Surrogate-model predictions

alpha-quartz SiO₂, complex formed by a F-on-O substitution and a S-on-O substitution (F_O–S_O) by ML-estimated HSE06 hybrid DFT -> binding energy (positive if they attract) (F_O(+1) + S_O(+1) → F_O–S_O(+2)) -0.47 eV
diamond cubic Si in Fd-3m, Sb on Si's site next to interstitial vanadium (V, which isn't a vacancy) by ML-predicted HSE06 hybrid DFT -> binding energy (positive if they attract) (between neutral defects) 0.34 eV
monoclinic HfO₂, complex formed by a B-on-Hf substitution and a Si-on-Hf substitution (B_Hf–Si_Hf) by ML-HSE06 hybrid DFT -> binding energy (positive if they attract) (B_Hf(+1) + Si_Hf(+1) → B_Hf–Si_Hf(+2)) 1.1 eV
rhombohedral AlLaO₃ in R3̄c, complex formed by a Mg-on-Al substitution and an interstitial Co atom (Mg_Al–Coᵢ) by surrogate HSE06 hybrid DFT -> binding energy (positive if they attract) (Mg_Al(-1) + Co_i(+2) → Mg_Al–Co_i(+1)) 0.61 eV
hexagonal La2O3 in P-3m1, Hf on La's site next to In on La's site by surrogate HSE06 hybrid DFT -> binding energy (positive if they attract) (Hf_La(+1) + In_La(0) → Hf_La–In_La(+1)) 0.28 eV
Si₂N₂O in Cmc2₁, complex formed by a C-on-O substitution and a Cl-on-N substitution (C_O–Cl_N) by ML-estimated HSE06 hybrid DFT -> binding energy (positive if they attract) (C_O(-1) + Cl_N(+1) → C_O–Cl_N(0)) 3.24 eV
Ge-I, complex formed by Te on a lattice site and an interstitial N atom (Te_Ge–Nᵢ) by ML-estimated HSE06 hybrid DFT -> binding energy (positive if they attract) (Te_Ge(+2) + N_i(-1) → Te_Ge–N_i(+1)) 1.09 eV
rutile GeO2 in P42/mnm, I on O's site next to Mg on Ge's site by estimated HSE06 hybrid DFT -> binding energy (positive if they attract) (between neutral defects) 4.75 eV